* BaGeO6Te (P-6c2, hexagonal), chromium dopant on a tellurium site: ML-r2SCAN with HSE06 band edges (remark: further charges may be stable) transition level above valence band (0/-1) 2.4 eV
* HgMg2Se4Zn (I-42m, tetragonal), mercury-site vacancy: ML-hybrid DFT (HSE06) (remark: further charges may be stable) transition level above valence band (0/-1) 0.9 eV
* BaSnSr (Pnma, orthorhombic), interstitial tin: ML-hybrid DFT (HSE06) (remark: further charges may be stable) transition level above valence band (0/-1) 0.4 eV
* InKMg2Se4 (I-42m, tetragonal), indium-site vacancy: ML-r2SCAN+rVV10 with HSE06 band edges (remark: further charges may be stable) transition level above valence band (0/-1) 1.4 eV
* BiNa3O3 (I-43m, cubic), sodium-site vacancy: ML-r2SCAN with HSE06 band edges (remark: further charges may be stable) transition level above valence band (0/-1) 1.2 eV
* CdS (P63mc), Cr on Cd's site: ML-hybrid DFT (HSE06) (remark: further charges may be stable) transition level above valence band (0/-1) 2.2 eV
* Li2SiO2(OH)2·4H2O (P-1, triclinic), hydrogen-site vacancy: ML-hybrid DFT (HSE06) (remark: further charges may be stable) transition level above valence band (0/-1) 2.0 eV
* Al2As4Ba3 (C2/c, monoclinic), interstitial arsenic: ML-r2SCAN+rVV10 with HSE06 band edges (remark: further charges may be stable) transition level above valence band (0/-1) 0.6 eV
* Hf2La2O7 (Fd-3m, cubic), magnesium dopant on a lanthanum site: ML-DD-RSH-CAM (remark: further charges may be stable) transition level above valence band (0/-1) 1.7 eV
* monoclinic LaO4V, scandium dopant on a vanadium site: ML-hybrid DFT (HSE06) (remark: further charges may be stable) transition level above valence band (0/-1) 1.8 eV
* BaHgRbSb (P4/nmm, tetragonal), mercury-site vacancy: ML-hybrid DFT (HSE06) (remark: further charges may be stable) transition level above valence band (0/-1) 0.4 eV
* Al2O3 (R-3c, rhombohedral), magnesium dopant on an aluminum site: ML-PBE0 (remark: further charges may be stable) transition level above valence band (0/-1) 1.2 eV
* SrGa2As2 (P2/m), C on As's site: ML-hybrid DFT (HSE06) (remark: further charges may be stable) transition level above valence band (0/-1) 0.0 eV
* C19H16BrNO (P21), Al on H's site: ML-DD-RSH-CAM (remark: further charges may be stable) transition level above valence band (0/-1) 3.9 eV
* Ru2Si3 (Pbcn), Pd on Si's site: ML-hybrid DFT (HSE06) (remark: further charges may be stable) transition level above valence band (0/-1) 0.5 eV
* MgSe4Zn3 (I-42m, tetragonal), calcium dopant on a zinc site: ML-r2SCAN with HSE06 band edges (remark: further charges may be stable) transition level above valence band (0/-1) 3.2 eV
* BiNa3Se6Y2 (C2/m, monoclinic), antisite sodium on the selenium sublattice: ML-hybrid DFT (HSE06) (remark: further charges may be stable) transition level above valence band (0/-1) 2.2 eV
* Ag2BaO4 (I41/a, tetragonal), oxygen-site vacancy: ML-DD-RSH-CAM (remark: further charges may be stable) transition level above valence band (0/-1) 2.2 eV
* GeS2 (I-42d, tetragonal), aluminum dopant on a germanium site: ML-r2SCAN with HSE06 band edges (remark: further charges may be stable) transition level above valence band (0/-1) 0.8 eV
* As2GaIn (P-4m2, tetragonal), interstitial arsenic: ML-hybrid DFT (HSE06) (remark: further charges may be stable) transition level above valence band (0/-1) 0.8 eV
* B3GeNa (R-3m, rhombohedral), interstitial hydrogen atom: ML-hybrid DFT (HSE06) (remark: further charges may be stable) transition level above valence band (0/-1) 2.0 eV
* half-Heusler BiHoPd, oxygen dopant on a bismuth site: ML-hybrid DFT (HSE06) (remark: further charges may be stable; 4f levels left out) transition level above valence band (0/-1) 0.0 eV
* BiCoZr (F-43m, cubic), lead dopant on a bismuth site: ML-hybrid DFT (HSE06) (remark: further charges may be stable) transition level above valence band (0/-1) 0.1 eV
* CMnS3 (R-3c, rhombohedral), sulfur-site vacancy: ML-DD-RSH-CAM (remark: further charges may be stable) transition level above valence band (0/-1) 2.8 eV
* Cl8Ga2Mg3 (C2/m, monoclinic), lead dopant on a gallium site: ML-hybrid DFT (HSE06) (remark: further charges may be stable) transition level above valence band (0/-1) 3.6 eV
* AsBaSe3 (P21/c, monoclinic), phosphorus dopant on a selenium site: ML-hybrid DFT (HSE06) (remark: further charges may be stable) transition level above valence band (0/-1) 1.2 eV
* GeSe3Sn (P21/c, monoclinic), aluminum dopant on a germanium site: ML-DD-RSH-CAM (remark: further charges may be stable) transition level above valence band (0/-1) 0.1 eV
* CMg2 (Fm-3m, cubic), silicon dopant on a carbon site: ML-r2SCAN with HSE06 band edges (remark: further charges may be stable) transition level above valence band (0/-1) 1.9 eV
* BCsNa2O3 (Pmmn, orthorhombic), beryllium dopant on a boron site: ML-hybrid DFT (HSE06) (remark: further charges may be stable) transition level above valence band (0/-1) 1.4 eV
* Ho3S5SeY (R-3m, rhombohedral), lead dopant on an yttrium site: ML-r2SCAN+rVV10 with HSE06 band edges (remark: further charges may be stable; 4f levels left out) transition level above valence band (0/-1) 0.6 eV
* Al2N5PZn2 (Pc, monoclinic), antisite aluminum on the nitrogen sublattice: ML-r2SCAN with HSE06 band edges (remark: further charges may be stable) transition level above valence band (0/-1) 3.4 eV
* CaLi2O4Os (I-42m, tetragonal), lithium-site vacancy: ML-DD-RSH-CAM (remark: further charges may be stable) transition level above valence band (0/-1) 1.0 eV